Surrogate-model predictions for materials that may not exist.

[ML-DFT (r2SCAN)] RbBeScS3 (Cmcm): static dielectric constant κ = 11.4
[ML-DFT (r2SCAN)] DyAgTe2 (P212121): static dielectric constant κ = 18.4